The F_{i} defect in Ba5Bi3F [I4/mcm] was studied in ML-r2SCAN+rVV10 with HSE06 band edges (remark: further charges may be stable), where its transition level above valence band (0/-1) equals 0.07 eV. the InxGa1−xAs (x = 0.125)/In0.5625Al0.25Ga0.1875P interface, pseudomorphic on InP(001) was studied in ML-HSE06 with spin–orbit coupling (remark: this method failed a lab check), where its hole barrier from the first layer into the second equals 0.55 eV. Within ML-r2SCAN+rVV10, amorphous Ti84Zr16 (mass density 3.115 g cm⁻³) (remark: a learned potential made the glass) is found to have a formation energy of 0.31 eV/atom. amorphous Si83Y17 oxide was studied in ML-r2SCAN+rVV10 (remark: a learned potential made the glass), where its density equals 2.74 g/cm³. Within ML-r2SCAN on a learned potential's paths, In migration by the vacancy mechanism in LaBi7In8O24 [P1] (charge: 3, path: the easiest) is found to have a migration barrier of 2.42 eV. the InxGa1−xAs (x = 0.875)/Al0.5Ga0.5As0.4375Sb0.5625 interface, pseudomorphic on In0.3125Ga0.6875As(001) was studied in ML-HSE06 with spin–orbit coupling (remark: this method failed a lab check), where its electron barrier from the first layer into the second equals 1.10 eV. Within ML-DFT (r2SCAN), a solid solution of tellurium in iridium at a temperature of 650 K is found to have a free energy of segregation to grain boundaries of -1.33 eV. WRh3Au2 [Pmmn] was studied in ML-DFT (r2SCAN), where its plasma frequency equals 3.90 eV. Within ML-DFT (r2SCAN), C13H13N3O5 [P-1] is found to have an electronic permittivity by r2SCAN of 3.05. Sr2IrCo3Ge4 [Cmcm] was studied in ML-DFT (r2SCAN), where its bulk modulus equals 83 GPa. Hf2BC [Pmm2] was studied in ML-DFT (r2SCAN), where its shear modulus equals 163 GPa. NaTaO3/LaScO3 on SrTiO3(001) was studied in an ML model of a dielectric-dependent hybrid with spin–orbit coupling (remark: this method failed a lab check), where its electron barrier from the first layer into the second equals 2.20 eV. Within ML-DFT (r2SCAN), Al9O12(AsO4) [P3] is found to have a bulk modulus of 203 GPa. RbLaO2(0001) [R-3m] on a copper indium sulfide (101) [I-42d] substrate was studied in ML-r2SCAN+rVV10 (remark: this method failed a lab check), where its work of separation equals 0.35 J/m². Within ML-r2SCAN with HSE06's shift, amorphous Ge64S8Te28 (remark: a learned potential made the glass; this method failed a lab check) is found to have a predicted Tauc gap of 0.33 eV. Within ML-r2SCAN+rVV10 with HSE06 band edges, a molybdenum monoboride (001) [I41/amd]/gallium oxide (0001) [R-3c] Schottky contact (remark: this method failed a lab check) is found to have an electron barrier of 1.35 eV. a solid solution of cobalt in ruthenium at a temperature of 550 K was studied in ML-DFT (r2SCAN), where its free energy of segregation to grain boundaries equals -0.33 eV. Fe2ZnB2 [P4/mbm] was studied in ML-DFT (r2SCAN), where its bulk modulus equals 214 GPa. The Sb_{Te} defect in InGeTe3 [P-31m] (under the most favorable growth conditions for the defect) was studied in ML-r2SCAN+rVV10 with HSE06 band edges (remark: further charges may be stable), where its formation energy with Fermi level in mid gap equals 0.96 eV. the Ni3Sn4/silicon(110) metal-semiconductor junction, with segregated As was studied in ML-DFT (r2SCAN), where its interface energy equals 0.66 J/m². F on O's site in MgNi7O8 [Cm] was studied in ML-hybrid DFT (HSE06) (remark: further charges may be stable), where its transition level above valence band (+1/0) equals 3.62 eV. Within ML-r2SCAN+rVV10, the neutral Va_{Cu} defect in Rb4Cu10Ge3Au3 [P-43m] (under copper-rich conditions) is found to have a formation energy of 0.12 eV. Within ML-DFT (r2SCAN), HfSn2GeO8 [I-42m] (at a temperature of 300 K) is found to have an isotopically pure lattice thermal conductivity of 13.3 W/(m K). Within ML-r2SCAN+U, Sr2Fe3GaO8 [R-3m] (remark: without LO-TO splitting) is found to have a highest zone-center phonon frequency of 679 cm-1.